Rough figures, taken from calculations and perturbed at random

Q: What does approximate r²SCAN give for Ga migration by the interstitial mechanism in BeO (P63mc) (wurtzite, charge +1)?
A: The migration barrier (within the (0 0 1) plane) is 1.37 eV.

Task: estimate the approximate r²SCAN result for V_Zn-mediated Ga_Zn diffusion in zinc oxide (q = -1).
Answer: migration barrier (within the (0 0 1) plane) 1.09 eV

Q: What does approximate r²SCAN give for H diffusing interstitially in tungsten?
A: The migration barrier (in all three dimensions) is 0.16 eV.

Q: What does approximate HSE give for K diffusing interstitially in monoclinic hafnium oxide (P2_1/c, #14) (q = +1)?
A: The migration barrier (along [0 1 0]) is 2.59 eV.

Q: What does approximate HSE give for Cr diffusing interstitially in β-gallium oxide (C2/m, #12) (q = +3, unpaired electrons: 3) (remark: In r2SCAN a form with the displaced host atom further from the guest, or the host further rearranged, lies up to 0.3 eV below the lowest compact form; By the program's test, r2SCAN's top is a crossing of two electronic states, and not a smooth saddle)?
A: The migration barrier (along [0 0 1]) is 1.49 eV.

Q: What does approximate r²SCAN give for vacancy-mediated vanadium diffusion on the Cu sublattice in copper?
A: The migration barrier (in all three dimensions) is 1.15 eV.

Task: estimate the approximate r²SCAN result for V_In-mediated La_In diffusion in indium phosphide (q = -3) (remark: The r2SCAN search in 216 sites also met a path whose top is at only about 1.9 eV).
Answer: migration barrier (in all three dimensions) 1.93 eV

Task: estimate the approximate HSE result for N diffusing interstitially in bixbyite scandium oxide (Ia-3, #206) (q = +3).
Answer: migration barrier (in all three dimensions) 0.58 eV

Task: estimate the approximate r²SCAN result for C diffusing interstitially in zircon-type ZrSiO4 (I4_1/amd, #141) (q = -2).
Answer: migration barrier (along [1 0 0]) 1.76 eV

Q: What does approximate r²SCAN give for K migration by the interstitial mechanism in InGaZnO4 (P2/m) (ordered crystalline, charge +1) (remark: r2SCAN's barrier changed by -0.36 eV from the smaller supercell to the larger, so it may not be converged in the cell's size; In r2SCAN a form with the displaced host atom further from the guest, or the host further rearranged, lies up to 0.2 eV below the lowest compact form)?
A: The migration barrier (along [0 1 0]) is 0.69 eV.

Task: estimate the approximate HSE result for La diffusing interstitially in monoclinic zirconia (P2_1/c, #14) (q = +3).
Answer: migration barrier (along [1 -1 0]) 2.36 eV

Task: estimate the approximate HSE result for Au diffusing interstitially in rutile titanium dioxide (P4_2/mnm, #136) (q = +3) (remark: The test that the top is a first-order saddle didn't settle).
Answer: migration barrier (along [0 0 1]) 0.93 eV